Compound  Symmetry  Functional  Density of states at the Fermi level [per eV per atom]
tetragonal PaSi2  P4/nmm  ML-r2SCAN  0.8
tetragonal MgAl5Ga2  I4/mmm  ML-r2SCAN  0.36
hexagonal Eu2AlSi3  P6/mmm  ML-r2SCAN  0.43
trigonal BaYZn2Ca2  P-3m1  ML-r2SCAN  0.8
tetragonal VBe4Ir5  P4/mmm  ML-r2SCAN  0.40
orthorhombic Cu4ZnAl  Pmmn  ML-r²SCAN+rVV10  0.28
rhombohedral BaPt2Bi  R-3m  ML-r2SCAN  0.53
monoclinic AlNiGa2  Cm  ML-r2SCAN  0.25
monoclinic AlZn5Si9Ir12Rh6  Pm  ML-r2SCAN  0.27
CoNbOs2Ge4  P4mm  ML-r2SCAN  0.38
monoclinic CaRu3P2  C2/m  ML-r2SCAN  0.50
tetragonal Li4RhH5  I4/m  ML-r2SCAN  0.13